Machine-learning estimates, not calculations

Crystal  Space group  System  Functional  Result
SiC  P63mc  As migration by the vacancy mechanism, 4H, on C's site, paired with a vacancy of C, charge +1  ML-DFT-r2SCAN  migration barrier 4.22 eV
diamond-cubic germanium  #227  complex formed by the K interstitial and a substitutional In atom  surrogate DFT-HSE06  binding energy (positive if they attract) (In_Ge(-1) + K_i(+1) → In_Ge–K_i(0)) 0.43 eV